Estimates, from a fitted model

# ML-estimated electronic permittivity; ML-estimated volume per atom [Å³]; ML-estimated bandgap [electron volts]
SrBe$_{1.95}$Zn$_{0.05}$N$_2$ | 4.43, 12.00, 2.8
Cs$_4$Cr$_3$S$_3$O$_{20}$ | 2.78, 17.78, 2.3
ZnBe2Se3 | 5.7, 18.79, 3.9
SnAs$_2$Se$_6$ | 10.3, 26.3, 1.4
K$_3$AlSb$_2$ | 6.3, 36.5, 1.2
Cd$_2$Si | 17.5, 21.9, 0.51
Ca$_3$H$_{12}$Al$_2$ | 4.10, 10.20, 3.9
YGeO3 | 3.62, 13.94, 4.9